Machine-learning estimates, not calculations

compound	functional	remark	interfacial work of separation [J/m^2]
Ta(100) [Im-3m]/LaRh2(100) [Fd-3m]	ML-estimated r2SCAN+rVV10	-	4.11
Sn(100) on YAlO3(100) (orthorhombic perovskite type)	ML-estimated r2SCAN+rVV10	this method failed a lab check: a work of adhesion's change between two substrates	0.74
W(110) on AlN(10−10) (wurtzite type)	ML-estimated r2SCAN+rVV10	this method failed its lab check	3.32
ZrW2(110) [Fd-3m]/Ra(110) [Im-3m]	ML-estimated r2SCAN+rVV10	-	1.92
ZrAl3(101) [I4/mmm]/La2O3(01-11) [P-3m1]	ML-estimated r2SCAN+rVV10	this method failed a lab check: work of separation	1.27
BP(110) [F-43m]/SmSI(0001) [R-3m]	ML-estimated r2SCAN+rVV10	-	0.17
Zr5Si3(10-10) [P6_3/mcm]/SrNb2O6(010) [P2_1/c]	ML-estimated r2SCAN+rVV10	this method failed a lab check: work of separation	2.19
MgTiO3(0001) [R-3]/GaSe(0001) [P-6m2]	ML-estimated r2SCAN+rVV10	-	0.36
NdAlO3(01-12) [R-3c]/HfS3(001) [P2_1/m]	ML-estimated r2SCAN+rVV10	-	0.69
Ba3As2O8(0001) [R-3m]/La4Ti3O12(0001) [R-3]	ML-estimated r2SCAN+rVV10	-	1.5
Pna21 CdP2(100) on Pnma NaMgF3(101)	ML-estimated r2SCAN+rVV10	-	0.53
VP(10-10) [P6_3/mmc]/SrHg(110) [Pm-3m]	ML-estimated r2SCAN+rVV10	-	1.58